Crystal; Space group; Functional; Bulk resistivity times mean free path along the axis where the product is largest [×10⁻¹⁶ Ω m²]
tetragonal Ag₁₄SnSb; P-4m2; ML-r²SCAN; 17.1
trigonal Ti₂Rh₃Sn; P-3m1; ML-r²SCAN; 22.8
hexagonal YRh₃B₂; P6/mmm; ML-r²SCAN; 26.9
InCu2Ni2Ag6Sb3; P1; ML-r²SCAN; 27.2
EuTiCr3As5; P63/mmc; ML-r²SCAN; 84
tetragonal Hf₃Mn₂Au; P4/mmm; ML-r²SCAN; 24.8
hexagonal La₅RhBi₃; P6₃/mcm; ML-r²SCAN+rVV10; 50.1
trigonal Sc₂InSnIrPt₁₄; P-3; ML-r²SCAN; 23.0
TaNb32Si7Ni7; I4mm; ML-r²SCAN; 28.8
hexagonal SrCo₂Cu₃; P6/mmm; ML-r²SCAN; 23.5
monoclinic Hf₂₀Fe₃Ni₂S₂₅; C2/m; ML-r²SCAN; 155
tetragonal LaYRuGe₂; I-4m2; ML-r²SCAN; 30.9
Pt6LaAl2; C2/m; ML-r²SCAN; 21.9
BaAs4; P4/mbm; ML-r²SCAN; 99
orthorhombic Fe₂RhAl; Pmmm; ML-r²SCAN; 14.6
orthorhombic La₂Ni₂Pt₆P; Amm2; ML-r²SCAN; 31.1
monoclinic BaNi₃Sn₂Sb₇; P2/m; ML-r²SCAN; 57
trigonal Ca₃Nb₂MoO₉; P-3m1; ML-r²SCAN+U; 84
orthorhombic Ti₄Mn₂Rh₃; Cmce; ML-r²SCAN; 35.1
Nb6CoCu; I4/mmm; ML-r²SCAN; 16.0
tetragonal ScCu₅Pd₂; P4/mmm; ML-r²SCAN; 18.4
hexagonal Y₂AgIn₂; P6₃/mmc; ML-r²SCAN; 24.7
orthorhombic Ba₂CuSi₆; Amm2; ML-r²SCAN; 115
monoclinic Y₄NiAsAg₂; P2/m; ML-r²SCAN; 24.5